Surrogate-model predictions

P21/c MoO2(10-1) on R-3m RbLuS2(10-14) | estimated r²SCAN+rVV10 (remark: this method failed a lab check: work of separation) | work of separation 0.57 J/m²
zirconium dihydride (101) [I4/mmm]/scandium monosulfide (100) [Fm-3m] | estimated r²SCAN+rVV10 | work of separation 0.98 J/m²